Estimates from a network trained on simulations for known or invented materials

Calculations on La3Y2Al5SiO17 [P21/m] with ML-r2SCAN yield a me* of 1.6 mₑ.
With ML-r2SCAN, we obtain for Tm4Hf2Zr8Ni3As4N5 [P-6m2] a compression modulus of 155 GPa.
Calculations on CaV2Ir4 (001) [I4/mmm] with ML-r2SCAN yield a vacuum work function of 2.7 eV.
With ML-HSE06+SOC, we obtain for the junction between GaSb0.5As0.5 and GaAs on AlP(001) (remark: this method failed a lab check) a CBO (GaAs relative to GaAs0.5Sb0.5) of 0.1 eV.
Calculations on amorphous 58.2SiO2·23.4Ga2O3·18.4In2O3 with ML-r2SCAN+rVV10 (remark: a learned potential made the glass) yield a tensile modulus of 85 GPa.
Calculations on BaZn4Se5 (120) [I-4] with ML-r2SCAN yield an ionization potential of 5.4 eV.
Calculations on VSbO5 [Cc] with ML-r2SCANh yield an electronic contribution to the dielectric constant of 4.0.
With ML-r2SCAN, we obtain for the a-HfSiO4–Ru3W interface (remark: a learned potential made the glass; this method failed a lab check) an effective work function (EWF) of 4.5 eV.
Calculations on Al on Si's site in CrSi2 [P6222] (in the growth that favours it most) with ML-r2SCAN with HSE06 band edges (remark: further charges may be stable) yield a midgap formation energy of -0.3 eV.
Calculations on the junction between β-Al1.25In0.25Ga0.5O3 and β-Ga1.25Al0.75O3 on β-Al0.25Ga1.75O3(−201) with an ML model of a dielectric-dependent hybrid+SOC (remark: this method failed a lab check) yield a CBO (β-Al0.75Ga1.25O3 relative to β-Al1.25In0.25Ga0.5O3) of -0.2 eV.
Calculations on LaNi3ZnAl [P-62m] with ML-r2SCAN yield a formation energy from the elements of -0.4 eV/atom.
With ML-r2SCAN, we obtain for Zr2Si8TcNi2W3 [Cm] a Drude plasma energy ħΩ_p of 2.4 eV.
With ML-r2SCAN, we obtain for NbFeSnGePd3 [F-43m] a compression modulus of 148 GPa.
Calculations on Ti22H36MnN6O12 [P-1] with ML-HSE06 yield a predicted band gap of 0.7 eV.
Calculations on the dilute limit of Sn doping in antimony [R-3m] with ML-r2SCAN+rVV10 yield a heat of solution with respect to the pure elemental solute of 0.1 eV.
With ML-r2SCAN, we obtain for lutetium hafnate (010) [C2/m] an ionization potential of 6.0 eV.
With ML-r2SCAN, we obtain for CsRh2Te2 [Cmmm] a compression modulus of 37 GPa.
With ML-r2SCAN, we obtain for Pt4Ge (100) [I41/amd] a surface formation energy of 1.5 J m-2.
Calculations on the (10-11) surface of Ti3Se4 [R-3] with ML-RPBE yield an E_ads(O) from RPBE of -1.4 eV.
With ML-r2SCAN+rVV10, we obtain for amorphous 79SnO2·18.5SiO2·2.6Ta2O5 (remark: a learned potential made the glass) a formation energy of -2.0 eV/atom.
Calculations on the junction between In0.5Al0.3125Ga0.1875As and Al0.375Ga0.625As0.25Sb0.75 on GaSb(001) with ML-HSE06+SOC (remark: this method failed a lab check) yield a CBO (Al0.375Ga0.625As0.25Sb0.75 relative to In0.5Al0.3125Ga0.1875As) of 0.6 eV.
Calculations on Ni2Hf3O8 (010) [P1] with ML-r2SCAN yield a surface formation energy of 1.3 J m-2.
Calculations on SrCdTeSe [C2] with ML-r2SCAN+rVV10 yield a κL (avg., isotopically pure, 300 K, r2SCAN-BTE) of 0.8 W/m·K.
With ML-r2SCAN, we obtain for SrPdGa3 [Cmcm] a Drude plasma energy ħΩ_p of 4.3 eV.